Estimates for ideal, clean interfaces

rhombohedral Ti8C5(01-12) on orthorhombic MoP2(010) | ML-estimated r2SCAN+rVV10 | work of separation 2.38 J/m²
fcc Au(111) on tetragonal SrS2(112) | ML-estimated r2SCAN+rVV10 (remark: this method failed a lab check: work of separation) | work of separation 1 J/m²